Compound, Method, Remark, Young's modulus [GPa]
amorphous As0.4Se0.32Ge0.28, ML-r²SCAN+rVV10, a learned potential made the glass, 28
amorphous Ti0.42Co0.38Si0.2, ML-DFT (r2SCAN), a learned potential made the glass; the modulus is about 15% above a fully relaxed glass's, 155